Surrogate-model predictions

| formula | space group | case | functional | remark | result |
|---|---|---|---|---|---|
| monoclinic ZrO2 | - | complex of a nitrogen atom occupying an oxygen site and phosphorus in place of one oxygen atom | ML-HSE06 | - | pair binding energy at total charge +4 2.98 eV |
| β-Si3N4 | P63/m | Si_N substitution paired with a Cr interstitial | ML-estimated HSE06 | shallow levels aren't counted | thermodynamic +2/+1 level above the valence band 2.03 eV |
| zinc-blende InP | - | Ga on P's site next to S on P's site | estimated HSE06 | shallow levels aren't counted | energy of the 0/-1 transition above the valence band top 0.88 eV |
| Hf0.5Zr0.5O2 in hafnia's polar orthorhombic form, with Hf and Zr in alternate (001) planes | - | Be_i-Na_i pair | estimated HSE06 | - | complex binding energy, Be_i(-2) + Na_i(+1) → Be_i–Na_i(-1) 0.8 eV |
| 3C-SiC | - | Ge_C-In_C complex | surrogate HSE06 | - | pair binding energy for a Fermi level at the conduction band's bottom -0.23 eV |
| CdTe | F-43m | Br migration by the interstitial mechanism, zinc-blende, charge +1 | surrogate HSE06 | - | activation energy for migration 0.88 eV |
| bixbyite In2O3 | Ia-3 | nearest-neighbor pair of a V_O vacancy and substitutional rhenium on the indium sublattice | ML-HSE06 | shallow levels aren't counted | +2/+1 level below the conduction band minimum 0.37 eV |
| rock-salt MgO | - | Li atom occupying a Mg site next to a Cl atom at an interstitial site | ML-HSE06 | - | binding energy when E_F lies at the conduction band's bottom 0.09 eV |
| tungstenite (WS2) | P63/mmc | Al_W-Mn_i complex | ML-predicted HSE06 | shallow levels aren't counted | 0/-1 ionization level above the VBM 0.6 eV |
| diamond cubic Si | Fd-3m | Se on Si's site next to interstitial vanadium (V, which isn't a vacancy) | ML-predicted HSE | - | binding energy E$_{b}$ (Se$_\text{Si}$[0] + vanadium$_\text{i}$[+1] ⇌ (Se$_\text{Si}$-vanadium$_\text{i}$)[+1], positive means attraction) 1.23 eV |
| alpha-Al2O3 | R-3c | Be_Al-C_i pair | ML-estimated HSE06 | - | binding energy (positive if they attract) (Be_Al(-1) + C_i(+2) → Be_Al–C_i(+1)) 2.57 eV |
| zinc-blende AlAs | - | Mg substituting for Al in the first coordination shell of the Cu-on-Al substitution | surrogate HSE06 | - | binding energy (positive if they attract) (Cu_Al(-1) + Mg_Al(-1) → Cu_Al–Mg_Al(-2)) -0.21 eV |
| crystalline InGaZnO4, with Ga and Zn ordered in rows | - | Ag on Zn's site next to Mg on Ga's site | ML-predicted HSE06 | - | binding energy of the pair in charge state +1 0.19 eV |
| wurtzite GaN | - | N-site Cl with an adjacent N vacancy in charge state +3 | ML-predicted r2SCAN | - | kinetic barrier to long-range diffusion 3.95 eV |
| TiC | - | substitutional Ni on the Ti sublattice diffusing with a Ti vacancy, rock-salt | ML-estimated r2SCAN | - | migration enthalpy 4.61 eV |
| wurtzite AlN | P63mc | Zn_Al substitutional defect as a nearest neighbour of Mo on the Al sublattice | ML-estimated HSE06 | - | binding energy (positive if they attract) (Mo_Al(+1) + Zn_Al(-1) → Mo_Al–Zn_Al(0)) 0.63 eV |